ML-r2SCAN meta-GGA predicts that crystalline RuV/a-ZrO2, with 7 O/nm² at the interface (remark: a learned potential made the glass) has a work per unit area to separate the interface without relaxation of 3.0 J/m^2. ML-r2SCAN meta-GGA predicts that Ba3Ir/a-SiO2 (remark: a learned potential made the glass) has a work per unit area to separate the interface without relaxation of 2.3 J/m^2. ML-r2SCAN meta-GGA gives Pd3Cu/a-Al2O3 (remark: a learned potential made the glass) a work per unit area to separate the interface without relaxation of 1.1 J/m^2. ML-r2SCAN meta-GGA predicts that crystalline YZrN2 on amorphous ZrO2 (remark: a learned potential made the glass) has a work per unit area to separate the interface without relaxation of 2.6 J/m^2. ML-r2SCAN meta-GGA predicts that Ta3Ti/a-HfO2, with 2 O/nm² at the interface (remark: a learned potential made the glass) has a work per unit area to separate the interface without relaxation of 3.6 J/m^2. ML-r2SCAN meta-GGA predicts that crystalline Os3Ru/a-Al2O3, with 4.5 O/nm² at the interface (remark: a learned potential made the glass) has a work per unit area to separate the interface without relaxation of 1.4 J/m^2. ML-r2SCAN meta-GGA gives SbW/a-ZrO2 (remark: a learned potential made the glass) a work per unit area to separate the interface without relaxation of 0.3 J/m^2. ML-r2SCAN meta-GGA gives IrMn/a-Al2O3 (remark: a learned potential made the glass) a work per unit area to separate the interface without relaxation of 1.8 J/m^2. ML-r2SCAN meta-GGA predicts that largely disordered Zn3Ir/a-Al2O3 (remark: a learned potential made the glass) has a work per unit area to separate the interface without relaxation of 1.4 J/m^2. ML-r2SCAN meta-GGA gives W3Sc/a-HfO2, with 4.5 O/nm² at the interface (remark: a learned potential made the glass) a work per unit area to separate the interface without relaxation of 3.7 J/m^2. ML-r2SCAN meta-GGA predicts that crystalline MoZr/a-SiO2 (remark: a learned potential made the glass) has a work per unit area to separate the interface without relaxation of 2.9 J/m^2. ML-r2SCAN meta-GGA gives IrAl/a-Al2O3 (remark: a learned potential made the glass) a work per unit area to separate the interface without relaxation of 2.1 J/m^2. ML-r2SCAN meta-GGA gives CoGa/a-SiO2 (remark: a learned potential made the glass) a work per unit area to separate the interface without relaxation of 0.1 J/m^2. ML-r2SCAN meta-GGA predicts that crystalline W3TaN4/a-SiO2 (remark: a learned potential made the glass) has a work per unit area to separate the interface without relaxation of 0.6 J/m^2. ML-r2SCAN meta-GGA predicts that crystalline Nb3HfC4 on amorphous Al2O3 (remark: a learned potential made the glass) has a work per unit area to separate the interface without relaxation of 1.3 J/m^2. ML-r2SCAN meta-GGA predicts that Zr3W/a-SiO2 (remark: a learned potential made the glass) has a work per unit area to separate the interface without relaxation of 3.0 J/m^2. ML-r2SCAN meta-GGA gives Nb3Ta/a-HfSiO4 (remark: a learned potential made the glass) a work per unit area to separate the interface without relaxation of 2.2 J/m^2. ML-r2SCAN meta-GGA predicts that largely disordered Tc3Zr/a-SiO2 (remark: a learned potential made the glass) has a work per unit area to separate the interface without relaxation of 2.5 J/m^2. ML-r2SCAN meta-GGA predicts that Sb3Ta/a-HfSiO4, with 7 O/nm² at the interface (remark: a learned potential made the glass) has a work per unit area to separate the interface without relaxation of 1.4 J/m^2. ML-r2SCAN meta-GGA predicts that crystalline MoNb/a-Al2O3, with 4.5 O/nm² at the interface (remark: a learned potential made the glass) has a work per unit area to separate the interface without relaxation of 2.0 J/m^2. ML-r2SCAN meta-GGA predicts that Ba3Ta/a-Al2O3 (remark: a learned potential made the glass) has a work per unit area to separate the interface without relaxation of 2.4 J/m^2. ML-r2SCAN meta-GGA predicts that largely disordered NiW/a-ZrO2, with 7 O/nm² at the interface (remark: a learned potential made the glass) has a work per unit area to separate the interface without relaxation of 2.6 J/m^2. ML-r2SCAN meta-GGA predicts that BaSc/a-HfO2 (remark: a learned potential made the glass) has a work per unit area to separate the interface without relaxation of 2.7 J/m^2. ML-r2SCAN meta-GGA gives Rh3Ba on amorphous HfO2 (remark: a learned potential made the glass) a work per unit area to separate the interface without relaxation of 2.0 J/m^2.